| Compound | Space group | Method | Strongest infrared line [cm-1] |
|---|---|---|---|
| Er2Sr(SO4)2(TeO3)2 | P-1 | ML-r2SCAN and HSE06 | 1057 |
| rhombohedral Ca₂Lu₂CdPd₃S₈O₄ | R-3m | ML-DFT (r2SCAN) | 473 |